BaRh₂P₂ in P4/mmm, no. 123, (001)-oriented surface by ML-r²SCAN → average surface stress (f_xx + f_yy)/2 (positive in tension) 0.69 N/m
RhPt7B3 in Cm by ML-r²SCAN → reflectivity (450 nm) 51.5 %
CaMg₂Au₂Al₂ in R3̄m, no. 166 by ML-r²SCAN → energy of the lowest plasmon mode 11.7 eV
Mg₄Sc₃MnAl₄F₂₄ in Amm2, no. 38 by ML-r²SCAN shifted to the HSE06 gap → energy at which direct absorption first reaches 10 per micrometre 6.37 eV
Tl2CaOsO6 in C2/m, at 300 K by ML-r²SCAN → lattice thermal conductivity along the c axis 1.31 W/(m·K)
Ba₂FeAsS₅ in Pnma, no. 62 by ML-r²SCAN+rVV10 → phonon cut-off frequency ν_max 418 cm-1
Hf₆InY in R3̄, no. 148 by ML-r²SCAN → elastic stiffness constant C11 156 GPa
Ga₃NiSb₃Pt₉ in Pmc2₁, no. 26 by ML-r²SCAN → reflectivity (650 nm) 60.8 %